Rough figures, taken from calculations and perturbed at random

approximate hybrid DFT (HSE06) gives the Si–F complex (Si(Ga)–F(i)) in indium gallium zinc oxide [P2/m, no. 10] (alloy with ordered site occupancy) (remark: Si_Ga–F_i(+2) can rearrange into a lower defect; Si_Ga–F_i can rearrange into a lower defect; the host may rearrange around Si_Ga–F_i(+2); F_i can rearrange into a lower defect) an E_b (p-type limit, E_F = E_v, energy cost of separating the pair) of -0.42 eV.
approximate hybrid DFT (HSE06) predicts that the C–Y complex (C(O)–Y(Hf)) in baddeleyite-type hafnium dioxide has an E_b (C(O) (q = +4) + Y(Hf) (q = -1) -> (C(O)–Y(Hf)) (q = +3), energy cost of separating the pair) of 0.99 eV.
approximate hybrid DFT (HSE06) predicts that C on O's site next to interstitial H in beta-Ga2O3 [C2/m] (remark: the host may rearrange around C_O(+2)) has an E_b (C(O) (q = +2) + H(i) (q = +1) -> (C(O)–H(i)) (q = +3), energy cost of separating the pair) of 0.34 eV.
approximate hybrid DFT (HSE06) gives B on Si's site next to P on Si's site in α-quartz SiO2 [P3221] an E_b (E_F = E_v + E_g/2, energy cost of separating the pair) of 1.43 eV.
approximate hybrid DFT (HSE06) gives the Ga–H complex (Ga(Cd)–H(i)) in zinc-blende cadmium(II) telluride an E_b (Ga(Cd) (q = +1) + H(i) (q = -1) -> (Ga(Cd)–H(i)) (q = 0), energy cost of separating the pair) of 0.82 eV.
approximate hybrid DFT (HSE06) gives the Cu–Li complex (Cu(Zn)–Li(Zn)) in wurtzite zinc(II) oxide [P63mc, no. 186] (remark: a level of Li_Zn(0) may be missing; Li_Zn probably holds its hole too weakly here) an E_b (neutral defects, energy cost of separating the pair) of 0.88 eV.
approximate hybrid DFT (HSE06) predicts that the O–Re complex (O(Se)–Re(W)) in 2H-tungsten(IV) selenide [P63/mmc, no. 194] (remark: the donor level of Re_W is probably too deep) has an E_b (n-type limit, E_F = E_c, energy cost of separating the pair) of -0.34 eV.
approximate hybrid DFT (HSE06) predicts that the Mg–vacancy complex (Mg(Si)–V(N)) in beta-trisilicon tetranitride has an E_b (p-type limit, E_F = E_v, energy cost of separating the pair) of 2.82 eV.
approximate hybrid DFT (HSE06) predicts that the Cl–F complex (Cl(S)–F(S)) in 2H-molybdenum(IV) sulfide has an E_b (Cl(S) (q = 0) + F(S) (q = 0) -> (Cl(S)–F(S)) (q = 0), energy cost of separating the pair) of 0.23 eV.
approximate hybrid DFT (HSE06) gives the N–N complex (N(O)–N(O)) in A-lanthanum(III) oxide (remark: N_O–N_O(+4) may not be converged; the host may rearrange around N_O(+2); a level of N_O–N_O may be missing) an E_b (N(O) (q = +2) + N(O) (q = +2) -> (N(O)–N(O)) (q = +4), energy cost of separating the pair) of 3.79 eV.
approximate hybrid DFT (HSE06) predicts that the Ga–Y complex (Ga(Zr)–Y(Zr)) in monoclinic zirconium oxide (remark: the host may rearrange around Ga_Zr–Y_Zr(0); the host may rearrange around Ga_Zr(+2); the host may rearrange around Y_Zr(+1)) has an E_b (Fermi level at the host's own trapped hole's level, energy cost of separating the pair) of 1.18 eV.
approximate hybrid DFT (HSE06) predicts that the Te–F complex (Te(Si)–F(i)) in elemental silicon-I has an E_b (neutral defects, energy cost of separating the pair) of 1.11 eV.
approximate hybrid DFT (HSE06) gives C on Al's site next to Ge on Al's site in alpha-Al2O3 [R-3c] (remark: C_Al–Ge_Al(-2) has rearranged away from the named sites; the host may rearrange around C_Al–Ge_Al(-2)) an E_b (C(Al) (q = -1) + Ge(Al) (q = -1) -> (C(Al)–Ge(Al)) (q = -2), energy cost of separating the pair) of 1.69 eV.
approximate hybrid DFT (HSE06) predicts that the Zn–H complex (Zn(In)–H(i)) in bixbyite indium sesquioxide [Ia-3, no. 206] has an E_b (n-type limit, E_F = E_c, energy cost of separating the pair) of 1.12 eV.
approximate hybrid DFT (HSE06) gives the F–Ga complex (F(O)–Ga(Ge)) in rutile germanium oxide an E_b (F(O) (q = +1) + Ga(Ge) (q = -1) -> (F(O)–Ga(Ge)) (q = 0), energy cost of separating the pair) of 0.36 eV.
approximate hybrid DFT (HSE06) predicts that Mg on Ti's site next to Sc on Ti's site in tetragonal SrTiO3 [I4/mcm] (remark: sensitive to the host's soft mode; the perfect host can distort, which the reference lacks; Mg_Ti–Sc_Ti(-1) has rearranged away from the named sites; the host may rearrange around Mg_Ti–Sc_Ti(-1); the host may rearrange around Mg_Ti(0)) has an E_b (Mg(Ti) (q = 0) + Sc(Ti) (q = -1) -> (Mg(Ti)–Sc(Ti)) (q = -1), energy cost of separating the pair) of -0.28 eV.
approximate hybrid DFT (HSE06) predicts that C on N's site next to interstitial F in wurtzite GaN [P63mc] (remark: C_N–F_i can rearrange into a lower defect; F_i can rearrange into a lower defect) has an E_b (neutral defects, energy cost of separating the pair) of 2.25 eV.
approximate hybrid DFT (HSE06) gives a pair made of B at the Si position and vanadium at the Si position in 4H-carborundum an E_b (B(Si) (q = -1) + vanadium(Si) (q = -1) -> (B(Si)–vanadium(Si)) (q = -2), energy cost of separating the pair) of -0.5 eV.
approximate hybrid DFT (HSE06) predicts that Sc on Mg's site next to interstitial H in MgO [Fm-3m] has an E_b (p-type limit, E_F = E_v, energy cost of separating the pair) of -0.63 eV.
approximate hybrid DFT (HSE06) predicts that the K–Y complex (K(Sn)–Y(Sn)) in romarchite (stannous oxide) has an E_b (neutral defects, energy cost of separating the pair) of 1.21 eV.
approximate hybrid DFT (HSE06) predicts that the Cd–Mg complex (Cd(Ga)–Mg(Ga)) in cubic gallium(III) phosphide has an E_b (Cd(Ga) (q = -1) + Mg(Ga) (q = -1) + h⁺ -> (Cd(Ga)–Mg(Ga)) (q = -1), energy cost of separating the pair) of 0.61 eV.
approximate hybrid DFT (HSE06) gives the Sb–H complex (Sb(Si)–H(i)) in zinc-blende Si0.5Ge0.5 [F-43m, no. 216] (alloy with ordered site occupancy) (remark: Sb_Si–H_i can rearrange into a lower defect) an E_b (Sb(Si) (q = +1) + H(i) (q = +1) -> (Sb(Si)–H(i)) (q = +2), energy cost of separating the pair) of -0.26 eV.
approximate hybrid DFT (HSE06) gives the In–vacancy complex (In(Ga)–V(As)) in zinc-blende gallium(III) arsenide [F-43m, no. 216] (remark: v_As can rearrange into a lower defect) an E_b (In(Ga) (q = 0) + V(As) (q = -1) -> (In(Ga)–V(As)) (q = -1), energy cost of separating the pair) of 0.6 eV.
approximate hybrid DFT (HSE06) predicts that F on O's site next to N on O's site in HfZrO4 [Pc] (an ordered alloy) has an E_b (F(O) (q = +1) + N(O) (q = +1) -> (F(O)–N(O)) (q = +2), energy cost of separating the pair) of -0.31 eV.